We used a machine-learned model to estimate what the named method would give for every value below; these are not calculations or measurements. Some random noise has been added.

The predicted dopant segregation energy (best interface site relative to the semiconductor interior, negative if the interface is preferred) for interstitial Mn at the buried interface of amorphous HfTiO4-covered Si(001) (remark: an idealized interface; a learned potential made the glass), using ML-predicted r2SCAN, is -0.14 eV.
For the nearest-neighbour pair of Sb on a host lattice site and Fe on a host lattice site in silicon, we find the ML-predicted HSE06 pair binding energy (energy of the isolated neutral defects minus that of the neutral pair) to be about 1.64 eV.
The segregation energy obtained with ML-predicted r2SCAN for Mg at a site normally held by Si where Sn meets Si(110) (remark: an idealized interface) is about -1.83 eV.
With the ML-predicted r2SCAN functional, the interfacial dopant segregation energy for the Cd/Si(110) interface with interstitial Ta (remark: an idealized interface) works out to about -1.4 eV.
Entry for a vacant site bordered by two Sn and one Al in substitutional positions in Si (Fd-3m) (remark: all defects neutral): ML-predicted HSE06 total vacancy-dopant binding energy = about 3.1 eV.
ML-predicted r2SCAN+rVV10 impurity-modified work of separation for Au(111) on rutile-type RuO2(110) with 1.0e15 atoms/cm² of O where the two meet (remark: this method has passed no lab check, and failed one on pairs that react): about 1.1 J/m2.
Question: For a substitutional Se atom sitting between the YC2 film and the Si(110) surface (remark: an idealized interface), what is the dopant segregation energy (positive if the dopant prefers the semiconductor interior to every interface site) in ML-predicted r2SCAN? Answer: -2.97 eV.
The ML-predicted HSE06 data give the neutral binding energy (referenced to the two isolated neutral defects, positive if pairing is favoured) for the nearest-neighbour configuration of one Si atom in place of a host B atom and an extra O atom between lattice sites in cubic BN as about 3.4 eV.
Evaluating the vacancy-dopant cluster binding energy (amount by which the neutral cluster lies below all its isolated neutral parts) for the SeBiV cluster in Ge with ML-predicted HSE06 gives 4.0 eV.
When interstitial B bound to the dopant-decorated vacancy SnV in Ge (Fd-3m) (remark: all defects neutral) is treated with ML-predicted HSE06, the incremental interstitial binding energy is 5.4 eV.
Note on one Au atom in an interstitial position immediately neighbouring Be at a site normally held by W in WSe2 (P63/mmc): association energy (energy released on pairing, with all species neutral) with ML-predicted HSE06 is 1.3 eV.
The ML-predicted r2SCAN+rVV10 prediction for the relaxed work of separation (cost per unit area of detaching the film, with the impurity on the more favourable face) of Ag(111) in contact with PtCoO2(01-12) (delafossite structure) across an interface containing 11.6 atoms/nm² of Mn (remark: this method has passed no lab check, and failed one on pairs that react) is about 2.5 J/m².
Entry for a single Ag interstitial held at a monovacancy with four Zn substituted in its first shell in silicon: ML-predicted HSE06 sequential binding energy (energy with which the preformed neutral cluster holds one further neutral interstitial) = about 2.75 eV.
Evaluating the binding energy (drop in energy from two distant neutral defects to one neutral pair) for the Ru interstitial in the first coordination shell of Se substituting for As in zinc-blende BAs with ML-predicted HSE06 gives 0.3 eV.
System: rutile-type SnO2(100) covered first with a sheet density of 4.0e14 F atoms per cm² and then with Ag(111) (remark: this method failed a lab check: a work of adhesion's change between two substrates); functional: ML-predicted r2SCAN+rVV10; relaxed work of separation (cost per unit area of detaching the film, with the impurity on the more favourable face): about 1.70 J/m2.
The entry for interstitial B placed at the W (bcc)-on-Si(110) interface (remark: an idealized interface) records the ML-predicted r2SCAN best-site segregation energy as about -3.57 eV.
